In place of calculations or measurements, all entries below give a machine-learned model's estimate of what the named method would yield. Some random noise has been added.

Question: For an extra Zr atom on the monolayer as a nearest neighbour of Ca at a site normally held by W in monolayer WS$_2$, what is the neutral complex binding energy in ML-predicted HSE06? Answer: 2.4 eV.
We report the ML-predicted HSE06 association energy for neutral pair from neutral constituents (positive = bound) for a defect pair of Na replacing Sr and Bi replacing O in antiferrodistortive strontium titanate as 3.3 eV.
Entry for the complex formed by a Bi atom occupying a N lattice site and a Sb atom occupying a N lattice site in c-boron nitride: ML-predicted HSE06 E_bind for neutral defects (positive if bound) = about 1.2 eV.
Modelling the (Ag$_\text{i}$ + W$_\text{Ti}$) complex in tetragonal SrTiO$_{3}$ with ML-predicted HSE06, one finds that the binding energy E$_{b}$ (positive if bound) for neutral defects is about 1.82 eV.
ML-predicted HSE06 puts the binding energy (positive if they attract) (between neutral defects) for the (Cu_Zn + Vac_Te) complex in zinc telluride (ZnTe) at 2.1 eV.
Based on ML-predicted HSE06, the pairing energy (neutral pair from neutral constituents, positive means attraction) for the Pd_{i}-Ge_{B} complex in h-BN is estimated at 1.9 eV.
With ML-predicted HSE06, the binding energy E_b (energy released on pairing) for neutral pair from neutral constituents for the O(i)–Mn(i) pair in wurtzite GaN (P63mc, No. 186) is 2.6 eV.
For the binding energy of the complex (neutral pair from neutral constituents, > 0 is attractive) for an interstitial N atom adjacent to Mo on the Zr site in monoclinic zirconium(IV) oxide (P2_1/c, no. 14), the ML-predicted HSE06 value is 2.0 eV.
In this work, the binding energy (> 0 is attractive) for neutral pair from neutral constituents for a complex of Sc at an interstitial site and Mn at an interstitial site in Hf1 O2 (Pca21) at the ML-predicted HSE06 level is about 0.1 eV.
ML-predicted HSE06 puts the E_b (neutral pair from neutral constituents, > 0 is attractive) for an interstitial gold atom paired with a beryllium-on-tin substitution (Au_i–Be_Sn) in α-tin monoxide (P4/nmm, No. 129) at 0.8 eV.
Density functional theory with ML-predicted HSE06 puts the association energy for neutral defects (positive if bound) for the Ge–Ag complex (Ge_B–Ag_i) in zinc-blende BN at about 0.71 eV.
Method: ML-predicted HSE06; property: binding energy of the complex (neutral pair from neutral constituents, > 0 is attractive); structure: As on O's site next to Ga on In's site in bixbyite In2O3 (Ia-3); value: 0.7 eV.
Checked the ML-predicted HSE06 binding energy (neutral pair from neutral constituents, isolated defects minus complex) for Te_O–S_i in tetragonal TiSrO3 (I4/mcm, tetragonal) and got 0.7 eV.
The ML-predicted HSE06 data give the Eb (neutral defects, positive if bound) for the (Hf_Al + Naᵢ) complex in aluminum arsenide (AlAs) as about 0.31 eV.
